Compound & Symmetry & System & Theory & Total energy change on exchanging the positions of two nearby atoms [eV] \\
\hline
La$_{2}$Pd$_{2}$In & P4/mbm, No. 127 & single In ↔ Pd site swap, charge: 0 & ML-DFT-r2SCAN & 1.18 \\
Sc5Si2S3 & Cmmm & S and Si on each other's sites, charge: 0 & ML-r2SCAN+rVV10 & 0.50 \\
HfMnSn$_{7}$ & P2/c, No. 13 & single Mn ↔ Sn site swap, charge: 0 & ML-DFT-r2SCAN & 0.99 \\
VAl3 & I4/mmm & Al and V on each other's sites, charge: 0 & ML-DFT-r2SCAN & 3.14 \\